## hexagonal intermetallic NbPd₆Au₅ (space group P6̄m2)
ML-DFT (r2SCAN) results
ΔHf: -0.21 eV per atom

## CaV2As2 (space group I4/mmm)
ML-revTPSS results
ΔHf: -0.74 eV per atom

## NaGeTe2 (space group P2/m)
ML-DFT (r2SCAN) results
ΔHf: -0.50 eV per atom

## orthorhombic indium tin telluride (InSn₂Te₃) (space group Immm)
ML-r2SCAN+rVV10 results
ΔHf: -0.29 eV per atom

## La2YAuS6 (space group P21/c)
ML-DFT (r2SCAN) results
ΔHf: -1.85 eV per atom

## hexagonal strontium tantalum oxide (Sr₁₃Ta₁₆O₄₈) (space group P6̄m2)
ML-DFT (r2SCAN) results
ΔHf: -3.16 eV per atom

## ZrOS (space group I212121)
ML-DFT (r2SCAN) results
ΔHf: -2.74 eV per atom

## monoclinic CaMgAl₂B₂O₈ (space group Cm)
ML-DFT (r2SCAN) results
ΔHf: -3.04 eV per atom